Crystal & Space group & Case & Method & Remark & Result \\
\hline
AuAsTe2 & P2 & - & ML-HSE06 & - & predicted band gap E$_{g}$ 0.8 eV \\
amorphous Mn55Ti31B14 & - & - & ML-r2SCAN & a learned potential made the glass; the modulus is about 15% above a fully relaxed glass's & Young's modulus of elasticity 117 GPa \\
hexagonal Hf$_{6}$CrIn$_{2}$(30-31) slab & P-62m & - & ML-RPBE & - & E$_{ads}$(H) from RPBE -1.0 eV \\
tetragonal NiAg$_{4}$Au$_{11}$ & I4/mmm & neutral Ag vacancy defect (Vac$_{Ag}$), in the silver-rich limit & ML-r2SCAN & - & defect formation energy 0.6 eV \\